amorphous Sn64La36 oxide by ML-DFT-r2SCAN (remark: a learned potential made the glass) -> static dielectric constant ε$_0$ 18